| formula | space group | system | method | remark | result |
|---|---|---|---|---|---|
| trigonal Li3HoP2 | P-3m1 | (01-12) surface plane | ML-r2SCAN+rVV10 | 4f levels left out | predicted band gap energy at the crystal face 0.54 eV |
| trigonal SrCaMgF6 | P-31c | - | ML-r2SCAN shifted to the HSE06 gap | - | direct absorption edge (α = 10 μm⁻¹) 10.00 eV |
| triclinic Li5Ir2Au2 | P-1 | - | ML-r²SCAN | - | maximum local spin magnetic moment μ_spin within a sphere 0.41 μB |
| film of Cmcm Hf3AlN(001) on Fm-3m Li2Se(110) | - | - | ML-r2SCAN+rVV10 | - | shortest interfacial contact distance 2.58 Å |
| hexagonal BaPdP | P6_3/mmc | - | ML-r²SCAN | - | ρλ along the worst axis 157 ×10⁻¹⁶ Ω m² |
| Ba2CaF6 | Immm | - | ML-r²SCAN | - | double refraction 0.006 |
| cubic Na8La2HfAs6 | Fd-3m | - | ML-r²SCAN | - | vibrational contribution to the free energy at 200 K -3.2 meV atom⁻¹ |
| monoclinic Ca2SnO2Se2 | C2/m | (111) surface plane, from the bulk band edges | ML-r²SCAN | - | CBM depth below vacuum 2.92 eV |